Estimated by a model fitted to DFT

* P63/mmc Ru(10-11) on I4/mmm Ba2ZrS4(001): surrogate r2SCAN+rVV10 (remark: this method failed a lab check: work of separation) interfacial work of separation 2.04 J m-2
* cubic CoSi(100)/hexagonal Co(0001) junction: surrogate r2SCAN+rVV10 interfacial work of separation 4.04 J m-2
* P63/mcm Zr5Si3(10-10) on P6/mmm YB2(10-11): surrogate r2SCAN+rVV10 interfacial work of separation 2.89 J m-2
* cubic ScPt3(100)/tetragonal AgAlS2(110) junction: surrogate r2SCAN+rVV10 (remark: this method failed a lab check: work of separation) interfacial work of separation 1.81 J m-2
* cubic ThN(111)/hexagonal InN(0001)A junction: surrogate r2SCAN+rVV10 (remark: this method failed a lab check: work of separation) interfacial work of separation 3.78 J m-2
* tetragonal NbPd3(001)/orthorhombic Bi2SiO5(100) junction: surrogate r2SCAN+rVV10 (remark: this method failed a lab check: work of separation) interfacial work of separation 3.39 J m-2
* P63/mmc V2GaC(0001) on P-6m2 WC(10-10): surrogate r2SCAN+rVV10 interfacial work of separation 6.34 J m-2
* hexagonal Dy(0001)/trigonal Tm2O2S(01-11) junction: surrogate r2SCAN+rVV10 (remark: this method failed a lab check: work of separation) interfacial work of separation 2.09 J m-2
* CuAu(101) on Hf-ended SrHfO3(010) (orthorhombic perovskite structure): surrogate r2SCAN+rVV10 (remark: this method failed a lab check: a work of adhesion's change between two substrates) interfacial work of separation 1.11 J m-2
* cubic Ca(110)/tetragonal Mo2N(001) junction: surrogate r2SCAN+rVV10 interfacial work of separation 1.83 J m-2
* cubic Ta(110)/cubic ZnSe(111)B junction: surrogate r2SCAN+rVV10 (remark: this method failed a lab check: work of separation) interfacial work of separation 2.42 J m-2
* rhombohedral CaSnF6(01-12)/cubic Cu2O(111) junction: surrogate r2SCAN+rVV10 interfacial work of separation 0.7 J m-2
* cubic Ag(110)/rhombohedral TlBiS2(10-11) junction: surrogate r2SCAN+rVV10 (remark: this method failed a lab check: work of separation) interfacial work of separation 0.9 J m-2
* hexagonal PtSn(10-10)/tetragonal Hf2Si(101) junction: surrogate r2SCAN+rVV10 interfacial work of separation 2.77 J m-2
* rhombohedral LaAlO3(10-14)/cubic HoN(100) junction: surrogate r2SCAN+rVV10 interfacial work of separation 1.11 J m-2
* Fd-3m LiZn(111) on R-3m Bi3Se4(0001): surrogate r2SCAN+rVV10 interfacial work of separation 1.18 J m-2